Neural-network predictions for known or invented materials (not calculations)

ML-r2SCAN+rVV10 run on film of Ti3SiC2 (0001) (P6_3/mmc) on Ta2N (11-2-1) (P-31m) (remark: this method failed a lab check) finished: work of separation = 4.56 J/m²
ML-r2SCAN+rVV10 run on P63/mmc InSe(0001) on Fm-3m RbBr(100) (remark: this method failed a lab check) finished: work of separation = 0.18 J/m²
ML-r2SCAN+rVV10 run on film of Al (100) (Fm-3m) on Cu2ZnSnS4 (100) (I-4) (remark: this method failed a lab check) finished: work of separation = 1.44 J/m²
ML-r2SCAN+rVV10 run on film of ScPt (110) (Pm-3m) on AlSb (110) (F-43m) (remark: this method failed a lab check) finished: work of separation = 1.66 J/m²
ML-r2SCAN+rVV10 run on film of CaF2 (110) (Fm-3m) on NdSe2 (100) (P2_1/c) (remark: this method failed a lab check) finished: work of separation = 0.48 J/m²
ML-r2SCAN+rVV10 run on F-43m InSb(100) on P42/mnm GeO2(100) (remark: this method failed a lab check) finished: work of separation = 0.51 J/m²
ML-r2SCAN+rVV10 run on F-43m LuNiSb(110) on Fm-3m Rb2O(111) (remark: this method failed a lab check) finished: work of separation = 0.48 J/m²
ML-r2SCAN+rVV10 run on film of NdMg2 (111) (Fd-3m) on Sc2S3 (001) (Fddd) (remark: this method failed a lab check) finished: work of separation = 1.52 J/m²
ML-r2SCAN+rVV10 run on film of SrTe (100) (Fm-3m) on RuIn3 (100) (P4_2/mnm) (remark: this method failed a lab check) finished: work of separation = 0.74 J/m²
ML-r2SCAN+rVV10 run on film of In (110) (I4/mmm) on Ge2Sb2Te5 (0001) (P-3m1) (remark: this method failed a lab check) finished: work of separation = 0.47 J/m²
ML-r2SCAN+rVV10 run on film of ScSe (100) (Fm-3m) on SrHg (110) (Pm-3m) (remark: this method failed a lab check) finished: work of separation = 0.92 J/m²
ML-r2SCAN+rVV10 run on film of NbIr3 (100) (Pm-3m) on SnO2 (100) (P4_2/mnm) (remark: this method failed a lab check) finished: work of separation = 3.20 J/m²
ML-r2SCAN+rVV10 run on P-1 CaGe2O5(010) on Cmcm ScGe2(010), fit 3 (remark: this method failed a lab check) finished: work of separation = 1.99 J/m²
ML-r2SCAN+rVV10 run on film of Au (111) (Fm-3m) on Ta2O5 (100) (C2/c) (remark: this method failed a lab check) finished: work of separation = 0.61 J/m²
ML-r2SCAN+rVV10 run on film of MgCl2 (0001) (P-3m1) on CaMg2As2 (0001) (P-3m1) (remark: this method failed a lab check) finished: work of separation = 0.22 J/m²
ML-r2SCAN+rVV10 run on Cmcm Gd3NbO7(010) on Cmcm YSi(001) (remark: this method failed a lab check) finished: work of separation = 1.39 J/m²